ML-r²SCAN+rVV10 gives Na3Ag3P2 (R-3m) a mh* (ab plane) of 0.33 m_0. ML-DFT (r2SCAN) predicts that RaAl2O(BO3)2 (R-3c) has a mh* (ab plane) of 8.1 m_0. ML-DFT (r2SCAN) predicts that Sr₃VN₃ (P6₃/m, #176) has a mh* (ab plane) of 9.8 m_0. ML-r²SCAN+rVV10 predicts that Cd₃Te₂Br₂ (P4₂/nmc, #137) has a mh* (ab plane) of 0.74 m_0. ML-r²SCAN+rVV10 predicts that Ca₄CeS₆ (R-3c, #167) has a mh* (ab plane) of 2.25 m_0. ML-r²SCAN+rVV10 gives Na2CaCdAs2 (P-4m2) a mh* (ab plane) of 0.61 m_0. ML-r²SCAN+rVV10 predicts that MgZnSn₂As₄ (I-4, #82) has a mh* (ab plane) of 0.41 m_0. ML-r²SCAN+U+rVV10 predicts that Eu₃VCl₈ (R-3m, #166) has a mh* (ab plane) of 34 m_0. ML-r²SCAN+U gives Mg₆BiFe(BO₃)₆ (R-3, #148) a mh* (ab plane) of 5.8 m_0. ML-DFT (r2SCAN) predicts that Ge₂BiNbO₆ (R-3, #148) has a mh* (ab plane) of 0.73 m_0. ML-DFT (r2SCAN) gives Na₃H₆SeO₆Cl₃ (R-3c, #167) a mh* (ab plane) of 18.5 m_0. ML-r²SCAN+rVV10 gives Fr₄Rb₃KH₈ (R-3m, #166) a mh* (ab plane) of 0.86 m_0.